Estimates, from a fitted model

# ML-estimated atomic volume [Å³]
Dy$_2$Se$_3$O$_{12}$: 14.71
PrMn$_{12}$: 14.05
Na$_2$ZrSi$_4$S$_{11}$: 22.9
ReTe$_8$Br$_6$ (C2/c, monoclinic): 33.0
AlNaO$_6$W$_2$: 10.63
RbLaMo$_2$O$_8$: 15.52
BaCdS$_2$O$_6$ (C2/c, monoclinic): 15.29
Pr$_{21}$Tl$_7$Fe$_8$C$_{12}$: 21.7
Sr2(SO4)(OH)2: 12.28
K$_5$As$_3$Si: 31.1
CdH4N10O4: 11.31
Na9Dy3Si2Se13: 24.8
Hf$_2$V$_3$O$_{11}$: 16.63
NaCa2Ta3O10: 12.96
Br$_8$Ga$_2$Sb: 33.8
AgZr$_2$CoF$_{11}$: 14.91